Estimates, from a fitted model

For each compound: ML-estimated cell parameter a [Å]; ML-estimated coefficient of thermal conductivity [W/(m K)]; ML-estimated nanoindentation hardness [gigapascals]; ML-estimated average volume per atom [Å³]
Mg0.82Al0.18B2 (P6/mmm, No. 191) | 3.150, 99, 16.9, 9.48
GeTe3Tl4 (I4/mcm, No. 140) | 9.10, 0.479, 1.23, 31.0
Gd5.5Ga2.5O12 (Ia-3d, No. 230) | 10.10, 3.93, 8.8, 14.10
GdRh3C0.3B0.7 (Pm-3m, No. 221) | 4.176, 11.2, 6.7, 14.46
Dy1.2MgNd2.8Ru (F-43m, No. 216) | 13.92, 0.80, 2.15, 27.8
Hf2PZn (P6_3/mmc, No. 194) | 3.872, 15.5, 6.3, 17.61
BrKO6P4 (P6/mmm, No. 191) | 5.777, 3.16, 3.18, 17.51
C9Mo3Se22 (P-3, No. 147) | 8.77, 3.38, 1.77, 26.2
Ca0.09Fe0.91O (Fm-3m, No. 225) | 5.533, 3.57, 6.8, 10.43
AgP2Ta (R-3m, No. 166) | 3.537, 7.6, 5.3, 17.13
H3Si (Pm-3n, No. 223) | 6.114, 7.5, 1.53, 13.90
SFe1.034Pt0.066Ti (F-43m, No. 216) | 6.49, 8.2, 7.0, 13.65
Co0.4Pt1.6 (P4/mmm, No. 123) | 3.222, 47.8, 1.70, 14.30
Al3Br5 (P6_3/mcm, No. 193) | 8.48, 1.77, 0.93, 31.5
F6Hg2Mg2O (Fd-3m, No. 227) | 9.71, 1.19, 3.49, 12.43
ScRh3B0.64C0.36 (Pm-3m, No. 221) | 4.095, 19.9, 8.6, 13.38
Fe1.02Te0.77Se0.23 (P4/nmm, No. 129) | 3.842, 3.02, 1.86, 21.4
P42/mnm Ir0.1Co0.9O2 | 4.069, 14.5, 10.9, 9.77
R-3m MnPdO2 | 3.018, 48.8, 6.9, 11.77
Im-3m AsVReSe | 4.705, 5.8, 6.1, 16.80
Co5Si3 (P6_3/mcm, No. 193) | 6.056, 11.3, 10.9, 11.11
CuGeS4Ti (Fd-3m, No. 227) | 9.93, 1.06, 3.26, 18.16
La3FeGaSe0.1S6.9 (P6_3, No. 173) | 10.41, 1.28, 3.62, 22.6
La0.3Ba0.7TiO3 (Pm-3m, No. 221) | 3.931, 2.42, 8.2, 12.75